Estimates, from a fitted model

# ML-estimated band gap energy [electronvolts]; ML-estimated Debye temperature [K]
Mg<sub>1.2</sub>Cd<sub>1.8</sub>B<sub>50</sub>C<sub>8</sub>: 2.3 1100
Ba<sub>3</sub>Ag<sub>2</sub>Sn<sub>2</sub>O<sub>0.8</sub>S<sub>7.2</sub>: 2.2 230
Cs<sub>6</sub>CuSe<sub>4</sub>: 2.2 120
Cs2AgBiBr1.3I4.7 (Fm-3m): 2.0 120
Al2SeAg2S3 (C2): 3.1 250
AlIO<sub>2</sub>Zn: 4.7 270
Cd0.98Sn0.02O (Fm-3m): 2.6 350
Ge<sub>3</sub>K<sub>3</sub>LiSe<sub>8</sub>: 2.2 170
InSb<sub>0.08</sub>P<sub>0.92</sub>: 1.2 290
Na0.9Li0.1H: 5.2 500
Li2Ga2SnS6: 3.1 280
C<sub>2</sub>CrN<sub>2</sub>S<sub>2</sub>: 2.5 260
La<sub>1.15</sub>Y<sub>0.05</sub>Sr<sub>2.7</sub>RuO<sub>7.31</sub>: 1.5 380
Zr<sub>0.22</sub>Ti<sub>0.78</sub>S<sub>3</sub>: 1.2 320
CeGdV2O8: 2.4 380
Zr0.27Ti0.73S3: 1.2 320